# Approximate values from a learned model

With ML-DFT (r2SCAN), we obtain for VTi₂C₃ (space group P3̄m1, no. 164) a formation energy of -0.83 eV/atom.

Calculations on the (110) surface of LaAlWO6 (space group P1) (from the bulk band edges) with ML-hybrid DFT (HSE06) yield an ionization potential of 8.04 eV.

With ML-hybrid DFT (HSE06), we obtain for BeCeRbTe₃ (space group Cmcm, no. 63) an estimated band gap of 2.41 eV.

Calculations on ordered Hf₂.₅Zr₁.₅N (space group C2/m, no. 12) with ML-DFT (LDA) yield a shear modulus of 72 GPa.

With ML-r2SCAN+U, we obtain for orthorhombic perovskite TiNdO₃ (at T = 300 K) an isotopically pure lattice thermal conductivity of 6.1 W/(m K).

Calculations on a neutral Rh vacancy in FeRh2Ir (space group I4/mmm) (Rh-rich) with ML-DFT (r2SCAN) yield a formation energy of 2.04 eV.

With ML-r2SCAN+rVV10, we obtain for TiBa₃S₅ (space group I4/mcm, no. 140) (remark: without LO-TO splitting) a highest zone-center phonon of 476 cm-1.

With ML-DFT (r2SCAN), we obtain for ZrMgLi₂O₄ (space group I4̄m2, no. 119) an electron effective mass of 0.61 m_e.